Machine-learning estimates for known or invented materials

ML-r2SCAN, quasi-harmonic to first order gives CuNbTe2 (P6_3mc, No. 186) a r2SCAN-calculated average linear thermal expansivity at T = 300 K of 11.8 ppm/K.

ML-r2SCAN, quasi-harmonic to first order gives Co4SiIr (P4/mmm, No. 123) a r2SCAN-calculated average linear thermal expansivity at T = 300 K of 9.0 ppm/K.

ML-r2SCAN, quasi-harmonic to first order predicts that NaSrCu (P-3m1, No. 164) has a r2SCAN-calculated average linear thermal expansivity at T = 300 K of 25.9 ppm/K.

ML-r2SCAN gives LaGaAsIr3Pt (P-1, No. 2) an α_V/3 at 300 K of 8.0 ppm/K.

ML-r2SCAN+rVV10 gives AgVTe2 (I-42d, No. 122) an α_V/3 at 300 K of 5.9 ppm/K.

ML-r2SCAN+rVV10, quasi-harmonic to first order gives Fr3Au (P63/mmc) a r2SCAN-calculated average linear thermal expansivity at T = 300 K of 27.8 ppm/K.

ML-r2SCAN, quasi-harmonic to first order predicts that NiIn2Sb3 (C2/c, No. 15) has a r2SCAN-calculated average linear thermal expansivity at T = 300 K of 14.0 ppm/K.

ML-r2SCAN predicts that La2MoW2O12 (Imma, No. 74) has an α_V/3 at 300 K of 5.5 ppm/K.

ML-r2SCAN+rVV10, quasi-harmonic to first order gives Cu2SiO2S (Cmc21) a r2SCAN-calculated average linear thermal expansivity at T = 300 K of 9.2 ppm/K.

ML-r2SCAN+rVV10, quasi-harmonic to first order gives BAsO3Se (P3_1, No. 144) a r2SCAN-calculated average linear thermal expansivity at T = 300 K of 11.8 ppm/K.

ML-r2SCAN, quasi-harmonic to first order predicts that UHfC2 (Pnma, No. 62) has a r2SCAN-calculated average linear thermal expansivity at T = 300 K of 5.5 ppm/K.

ML-r2SCAN, quasi-harmonic to first order gives BiMgO3 (R3, No. 146) a r2SCAN-calculated average linear thermal expansivity at T = 300 K of 9.3 ppm/K.

ML-r2SCAN, quasi-harmonic to first order gives BaSc2Te4 (P21/c) a r2SCAN-calculated average linear thermal expansivity at T = 300 K of 14.8 ppm/K.

ML-r2SCAN, quasi-harmonic to first order gives Ca2La3Ni3Sn3Pt7 (C2/m, No. 12) a r2SCAN-calculated average linear thermal expansivity at T = 300 K of 12.0 ppm/K.

ML-r2SCAN, quasi-harmonic to first order predicts that Ac4Ti3O12 (R-3, No. 148) has a r2SCAN-calculated average linear thermal expansivity at T = 300 K of 10.6 ppm/K.

ML-r2SCAN predicts that La2Zr9Si3Ge4C6 (P4/mmm) has an α_V/3 at 300 K of 7.5 ppm/K.